Properties predicted by machine learning:

Fm-3m NdTe(100) on Pbam PbTiO3(100) | ML-r2SCAN+rVV10 (remark: this method failed a lab check) | work of separation per unit area: 1.2 J m⁻²